Estimates, from a fitted model

Table. ML-estimated fundamental band gap [electron-volts].
Ge1 K1 S4 Ta1: 1.80
Ga0.55As1.45Te0.003: 1.06
AgSn0.19Sb0.81Se2: 0.80
In0.92Ga0.08N: 1.08
C1 N2 Rb2: 4.30
Cs2SnI0.37Cl5.63: 3.75
LaP0.99V0.01O4: 7.30
Lu3TaO7: 4.40
Na2PdBr4: 1.77
As2 Na1 Sb1 Se6: 1.42
Cs3Sb0.3Bi1.7Cl9: 2.99
Ge2 Mn1 S4: 1.85
Ge3 K2 Mg1 Se8: 2.21
Mo0.26W0.74S1.59Se0.41: 1.95
Ca3 Co2 S6: 1.22
Cs2TiLi2S4: 3.09
Al2 S4 Sr1: 4.96
Pb1 Rb2 S4 Sr1 (space group R3c): 2.33
Ca0.3Zn0.7O: 3.79
Ag2 In2 Se6 Sn1: 1.30
SiSbCSeH3S3: 2.22
B2 O13 V2 Zn5: 3.09
Co0.53Ni0.47TiO3 (space group R-3): 2.24
Cd0.99Bi0.01O: 2.47